To the reader: each result here is what a machine-learned model estimates the named functional would give, not a calculation or measurement. Some random noise has been added.

Q: What is the estimated HSE06 vacancy-dopant cluster binding energy (amount by which the neutral cluster lies below all its isolated neutral parts) for a dopant-vacancy complex of composition Be2MgV in silicon? A: 5.0 eV.
We consider the Cr_Si substitutional defect as a nearest neighbour of Ru on the Ge sublattice in SiGe, ordered as zinc blende (the real alloy is random) (remark: all defects neutral), for which the estimated HSE06 pair binding energy is 1.0 eV.
Our estimated HSE06 estimate of the neutral binding energy (referenced to the two isolated neutral defects, positive if pairing is favoured) for SiGe with one Ni atom in place of a host Si atom sitting right next to a single C atom replacing Si is about -0.1 eV.
The estimated HSE06 neutral binding energy (referenced to the two isolated neutral defects, positive if pairing is favoured) for a pair of adjacent defects in Si (Fd-3m) comprising a single S interstitial and the Au interstitial is about 0.8 eV.
As for the Ni_Ge substitutional defect in the first coordination shell of a single Al atom replacing Ge in germanium, the neutral-pair binding energy (positive when the pair is more stable than its separate neutral parts) with estimated HSE06 comes out at 0.2 eV.
The estimated HSE06 number for the neutral binding energy (referenced to the two isolated neutral defects, positive if pairing is favoured) of Au at an interstitial site immediately neighbouring Ga on a host lattice site in Ge is 0.78 eV.
Note that the estimated HSE06 neutral complex binding energy for the 1NN complex of the vanadium-on-Si substitution with Sn at a site normally held by Si in silicon is about 0.7 eV.
The predicted neutral-state binding energy for a complex of Ca substituting for Ge and the Zr_i defect at nearest-neighbour separation in SiGe (F-43m), using estimated HSE06, is 2.8 eV.
In the estimated HSE06 description of the H interstitial and Cr at a site normally held by Si in adjacent positions in the SiGe, ordered as zinc blende (the real alloy is random) lattice, the association energy (energy released on pairing, with all species neutral) is 2.2 eV.
